Output of a DFT surrogate for known or invented materials

With ML-r2SCAN meta-GGA, we obtain for the (031) facet of LaGeH [Pnma, no. 62] a surface energy of 0.93 J m-2.
Calculations on a-Al₂O₃ with a WTa metal gate with ML-r2SCAN meta-GGA (remark: a learned potential made the glass) yield a work of separation with slabs frozen at the interface geometry of 2.93 J m-2.